{"compound": "RbTa3O8", "space_group": "C2/m", "method": "ML-r2SCAN+U and HSE06", "static dielectric constant κ": 17}
{"compound": "melilite-type Be2F7LiNa2", "method": "ML-DFT-r2SCAN", "static dielectric constant κ": 5.9}
{"compound": "GaHfBO5", "space_group": "P-1", "method": "ML-DFT-r2SCAN", "static dielectric constant κ": 14}
{"compound": "LiGdSi2O6", "space_group": "C2/c", "method": "ML-DFT-r2SCAN", "static dielectric constant κ": 8}